Estimates for ideal, clean interfaces

ML-estimated r²SCAN+rVV10 predicts that the ScB2(10−11) (aluminium diboride type)–Ni(001) interface (remark: this method has passed no lab check, and failed one on pairs that react) has a work of separation of 4.22 J/m².
ML-estimated r²SCAN+rVV10 predicts that a cementite-type Cr3C(010)/cubic Laves phase YRh2(111) stack has a work of separation of 4.3 J/m².
ML-estimated r²SCAN+rVV10 predicts that a cubic PrB6(111)/orthorhombic Zr3AlN(001) stack has a work of separation of 2.51 J/m².
ML-estimated r²SCAN+rVV10 predicts that Pnma NiGe(001) on Pm-3n V3Sb(100) has a work of separation of 3.18 J/m².
ML-estimated r²SCAN+rVV10 predicts that the W5Si3(101) (W5Si3 type)–Sn(100) interface (remark: this method has passed no lab check, and failed one on pairs that react) has a work of separation of 2.12 J/m².
ML-estimated r²SCAN+rVV10 predicts that a monoclinic TaAs2(20-1)/cubic Rb2PtCl6(100) stack (remark: this method failed a lab check: work of separation) has a work of separation of 0.3 J/m².
ML-estimated r²SCAN+rVV10 gives a body-centered cubic Nb(110)/rhombohedral KLaTe2(10-11) stack (remark: this method failed a lab check: work of separation) a work of separation of 1.2 J/m².
ML-estimated r²SCAN+rVV10 gives an orthorhombic Nb3B4(001)/orthorhombic Cs2P3(001) stack (remark: this method failed a lab check: work of separation) a work of separation of 0.36 J/m².